{"formula": "trigonal Ba6Mg11Pd11 intermetallic", "sg": "P-3m1", "xc": "ML-DFT (r2SCAN)", "density [g/cm³]": 5.56}
{"formula": "Ag2Sn3Bi2", "sg": "P21/m", "xc": "ML-r2SCAN+rVV10", "lowest plasmon [eV]": 12.5}
{"formula": "monoclinic Sc6Ge6Pd5W3", "sg": "P2/c", "xc": "ML-DFT (r2SCAN)", "highest plasma frequency [eV]": 2.46}
{"formula": "cubic Ho4AsS3", "sg": "Pm-3m", "xc": "ML-DFT (r2SCAN)", "remark": "4f moments left out", "net magnetic moment [μB per atom]": 0.000}